## LiAlGe (F-43m), temperature: 300
ML-r2SCAN results
isotope-pure κph at room temperature, averaged over directions (BTE, r2SCAN): 20.2 W/(m·K)